These calculated values have been blurred a little, so none is exact

- m-zirconium(IV) oxide, nearest-neighbor Sr_Zr–C_O pair: approximate hybrid DFT (HSE06) pairing energy (C_O[2+] + Sr_Zr[2−] → (C_O-Sr_Zr)[0], positive = bound) 1.22 eV
- elemental silicon, nearest-neighbor H_i–F_i pair: approximate hybrid DFT (HSE06) pairing energy (neutral pair from neutral constituents, positive = bound) 1.5 eV